Surrogate-model predictions

Calculations on a defect pair of As on the Ga site and a Ga-site vacancy (As_Ga–V_Ga) in zinc blende gallium monoarsenide (F-43m) with estimated HSE06 hybrid DFT yield a binding energy for As_Ga^{2+} + V_Ga^{-} -> (As_Ga–V_Ga)^{+} (positive means attraction) of 0.99 eV.

With ML-predicted HSE06 hybrid DFT, we obtain for a defect pair of Al on the Hf site and Lu on the Hf site (Al_Hf–Lu_Hf) in baddeleyite-type hafnium(IV) oxide a binding energy for Al_Hf^{-} + Lu_Hf^{-} -> (Al_Hf–Lu_Hf)^{2-} (positive means attraction) of -0.01 eV.